Surrogate-model predictions

With estimated HSE06, we obtain for hafnium-site lutetium paired with an oxygen-site vacancy in polar orthorhombic HfO2 [Pca2_1] (remark: shallow levels aren't counted) a transition level above valence band (0/-1) of 4.37 eV.